Approximate values: calculated results with some random noise added.

The segregation energy from the bulk obtained with approximate r²SCAN (VASP, unrelaxed, k points: 4) for substitutional B on Si site 2 of plane 5, with 4 Si nearest neighbors, in sample 5 of an amorphous Ti₀.₅₀Si₀.₅₀ contact to Si is -0.51 eV.
For substitutional P on Si site 1 (2 Ge and 2 Si neighbors) in layer 2 of the a-Ti₀.₅₀(Si,Ge)0.50/Si₀.₅Ge₀.₅ interface (sample 15), the approximate r²SCAN (VASP, relaxed) segregation energy from the bulk is -0.9 eV.
Note on P substituting for Ge in an amorphous Ti₀.₅₀(Si,Ge)0.50 contact film on Si₀.₅Ge₀.₅ (sample 7, site 3, 1 Ti and 3 Si neighbors): segregation energy from the bulk with approximate HSE06 + SOC is about -1.3 eV.
Approximate r²SCAN (VASP, relaxed) puts the segregation energy from the bulk for B for Si in plane 3 (site 2, with 4 Si as neighbours) at a contact of amorphous Ti0.50Si0.50 on Si, sample 22 at -0.20 eV.
For Sn in a void of the film (site 1, with 1 Ti and 8 Si as neighbours) at a contact of amorphous Ti0.50Si0.50 on Si, sample 1, the segregation energy from the bulk expected from approximate r²SCAN (Ansatz, on VASP's structure) is 0.2 eV.
The approximate HSE06 (VASP, unrelaxed, datasets: semicore) data give the segregation energy from the bulk for the P dopant occupying Si site 19 in the amorphous Ti₀.₅₀Si₀.₅₀ contact film on Si (wide sample 5, neighboring atoms: 7 Ti and 2 Si) as about -0.69 eV.
For the segregation energy from the bulk of the P dopant occupying Si site 1 in the amorphous Ti₀.₅₀Si₀.₅₀ contact film on Si (wide sample 9, neighboring atoms: 2 Ti and 2 Si), approximate HSE06 + SOC yields about -0.82 eV.
Turning to Sn substituting for Si on the film side of the interface between Si and amorphous Ti₀.₃₃Si₀.₆₇ (sample 3, site 1, 4-fold coordinated by Si), the approximate r²SCAN (VASP, relaxed, force limit: 0.01, k points: 4, spin orbit: False) segregation energy from the bulk amounts to -0.5 eV.
The segregation energy from the bulk obtained with approximate HSE06 (VASP, unrelaxed) for substitutional Sb on Si site 1 of plane 3, with 4 Si nearest neighbors, in sample 2 of an amorphous Co₀.₅₀Si₀.₅₀ contact to Si is about -1.04 eV.
Applied to substitutional Sb on Si site 1 of plane 3, with 4 Si nearest neighbors, in sample 17 of an amorphous Ti₀.₅₀Si₀.₅₀ contact to Si, approximate r²SCAN (VASP, unrelaxed) gives the segregation energy from the bulk as about -0.17 eV.
